- orthorhombic YMnInS$_{3}$ (space group No. 62): ML-r2SCAN energy distance to the next-lowest conduction band with the same spin orientation 0.0 eV
- MgCoAl2O5 (space group P-1): ML-r²SCAN+U energy distance to the next-lowest conduction band with the same spin orientation 0.1 eV
- RbK2OsO4 (space group I-4m2): ML-r2SCAN energy distance to the next-lowest conduction band with the same spin orientation 0.2 eV
- orthorhombic Sr$_{19}$HfNi$_{3}$N$_{17}$ (space group No. 57): ML-r2SCAN energy distance to the next-lowest conduction band with the same spin orientation 0.0 eV
- GdAl4InSi2Te2O11 (space group Pbcm): ML-r2SCAN energy distance to the next-lowest conduction band with the same spin orientation 0.0 eV
- monoclinic Sr$_{2}$MnF$_{6}$ (space group No. 14): ML-r²SCAN+U energy distance to the next-lowest conduction band with the same spin orientation 1.2 eV
- trigonal TlCuCrCl$_{6}$ (space group No. 162): ML-r²SCAN+rVV10 energy distance to the next-lowest conduction band with the same spin orientation 1.0 eV
- triclinic Li$_{3}$ZrMn$_{3}$Ni$_{2}$O$_{10}$ (space group No. 2): ML-r²SCAN+U energy distance to the next-lowest conduction band with the same spin orientation 0.4 eV
- ZnCoB5O10 (space group P21/c): ML-r²SCAN+U energy distance to the next-lowest conduction band with the same spin orientation 0.0 eV
- UCs$_2$I$_4$F$_2$ (space group C2/m): ML-r²SCAN+U energy distance to the next-lowest conduction band with the same spin orientation 0.1 eV
- triclinic LiCo$_{3}$NiO$_{8}$ (space group No. 1): ML-r²SCAN+U energy distance to the next-lowest conduction band with the same spin orientation 0.1 eV
- triclinic Co$_{2}$CrTa$_{2}$O$_{8}$ (space group No. 2): ML-r²SCAN+U energy distance to the next-lowest conduction band with the same spin orientation 0.1 eV
- monoclinic Hg$_{2}$Mo$_{3}$Cl$_{2}$F$_{6}$ (space group No. 14): ML-r²SCAN+U energy distance to the next-lowest conduction band with the same spin orientation 0.1 eV
- trigonal TaTe$_{10}$Ir$_{2}$OF$_{3}$ (space group No. 156): ML-r²SCAN+rVV10 energy distance to the next-lowest conduction band with the same spin orientation 0.1 eV
- orthorhombic Sr$_{3}$LaMnCrO$_{8}$ (space group No. 38): ML-r²SCAN+U energy distance to the next-lowest conduction band with the same spin orientation 0.4 eV
- Pb4Mg3CoSi8O24 (space group P2): ML-r²SCAN+U energy distance to the next-lowest conduction band with the same spin orientation 0.1 eV
- trigonal RaMn$_{4}$PbBr$_{6}$F$_{6}$ (space group No. 162): ML-r²SCAN+U energy distance to the next-lowest conduction band with the same spin orientation 0.3 eV
- orthorhombic CrN$_{2}$F$_{5}$ (space group No. 71): ML-r²SCAN+U+rVV10 energy distance to the next-lowest conduction band with the same spin orientation 0.7 eV
- triclinic CoV$_{2}$Te$_{2}$O$_{10}$ (space group No. 2): ML-r2SCAN energy distance to the next-lowest conduction band with the same spin orientation 0.0 eV
- Fr4Cs2Be3Cu6Br12Cl6 (space group C2/m): ML-r²SCAN+U+rVV10 energy distance to the next-lowest conduction band with the same spin orientation 0.5 eV
- rhombohedral VSiBr$_{6}$ (space group No. 148): ML-r²SCAN+U energy distance to the next-lowest conduction band with the same spin orientation 0.1 eV
- Cu$_4$PrLa$_3$F$_{24}$ (space group Pnnm): ML-r²SCAN+U energy distance to the next-lowest conduction band with the same spin orientation 0.0 eV
- monoclinic LiTlMn$_{2}$Cl$_{8}$ (space group No. 12): ML-r²SCAN+U+rVV10 energy distance to the next-lowest conduction band with the same spin orientation 1.5 eV
- trigonal SrUTaO$_{6}$ (space group No. 163): ML-r²SCAN+U energy distance to the next-lowest conduction band with the same spin orientation 0.0 eV
- monoclinic La$_{4}$NiOS$_{6}$ (space group No. 8): ML-r2SCAN energy distance to the next-lowest conduction band with the same spin orientation 0.3 eV
- triclinic KBaMo$_{10}$IrO$_{24}$F$_{12}$ (space group No. 2): ML-r²SCAN+U energy distance to the next-lowest conduction band with the same spin orientation 0.0 eV
- tetragonal CoB$_{2}$O$_{4}$ (space group No. 84): ML-r²SCAN+U energy distance to the next-lowest conduction band with the same spin orientation 0.0 eV
- triclinic CaMn$_{3}$V$_{4}$Cd$_{2}$As$_{8}$O$_{36}$ (space group No. 1): ML-r²SCAN+U energy distance to the next-lowest conduction band with the same spin orientation 0.1 eV
- Ca4NbVBi2O12 (space group P-1): ML-r²SCAN+U energy distance to the next-lowest conduction band with the same spin orientation 0.1 eV
- V2OI3 (space group P21/m): ML-r²SCAN+U+rVV10 energy distance to the next-lowest conduction band with the same spin orientation 0.0 eV
- monoclinic AgRbFe$_{2}$Cl$_{8}$ (space group No. 12): ML-r²SCAN+U+rVV10 energy distance to the next-lowest conduction band with the same spin orientation 0.0 eV
- KRu(NH3)6(ClO4)2Cl2 (space group R-3): ML-r²SCAN+rVV10 energy distance to the next-lowest conduction band with the same spin orientation 2.2 eV